Estimates, from a fitted model

# ML-estimated bandgap [eV]; ML-estimated Debye temperature θ_D [K]
Na2Mo2Te2O11 = 3.57, 303
Ca3LuB3O9 = 6.53, 492
cobalt ruthenium germanide Co0.08Ru1.92Ge3 = 0.35, 416
Ag3CsIn6S9Se2 = 1.78, 202
samarium dysprosium nickel oxide Sm0.8Dy0.2NiO3 = 0.44, 468
Rb2P2PdSe6 = 1.68, 146
Lu(GaS2)3 = 2.95, 280
S0.4Te0.6Cd2 = 0.78, 155
rubidium terbium chloride Rb3TbCl6 = 6.39, 163
CsYCd0.95Mn0.05S3 = 2.99, 207
P2_1 Zn2WSeO7 = 4.37, 289
silver aluminum indium telluride AgAl0.32In0.68Te2 = 1.33, 165
cadmium calcium oxide Cd0.52Ca0.48O = 3.46, 445
K0.75Na0.25BaB5O9 = 4.37, 386
NaCd(BO2)3 = 4.04, 409
sodium silver antimonide Na2.97Ag0.03Sb = 1.11, 251
SrCdGeO4 = 3.87, 349
Hg3Bi2(SBr4)2 = 2.76, 120
K3Gd3Se7S = 1.47, 189
NbO0.89N0.75Br0.25 = 1.43, 379
CoO6PtSc2 = 2.06, 458
Cs2Zn(GeSe3)2 = 2.21, 153
aluminum silver sulfide AlAg5S4 = 1.80, 182
barium potassium nickel fluoride BaK0.94Ni0.06F3 = 5.91, 284